{"compound": "amorphous K₃₈C₅₅N₇ (1.539 g/cm3)", "method": "ML-r2SCAN+rVV10", "remark": "a learned potential made the glass", "Young's modulus of elasticity [GPa]": 22.7}
{"compound": "amorphous (SiO₂)₀.₆(ZrO₂)₀.₃(HfO₂)₀.₁", "method": "ML-r2SCAN+rVV10", "remark": "a learned potential made the glass", "Young's modulus of elasticity [GPa]": 79}
{"compound": "amorphous Ag₄₃As₄₂Sb₁₅", "method": "ML-r2SCAN+rVV10", "remark": "a learned potential made the glass", "Young's modulus of elasticity [GPa]": 42.6}
{"compound": "amorphous Y₆₉Ta₇B₂₄", "method": "ML-DFT-r2SCAN", "remark": "a learned potential made the glass; the modulus is about 15% above a fully relaxed glass's", "Young's modulus of elasticity [GPa]": 48.5}